- barium palladium oxide (BaPd2O3) (space group C2/c), (110) slab: ML-DFT-r2SCAN surface energy σ 1.1 J/m2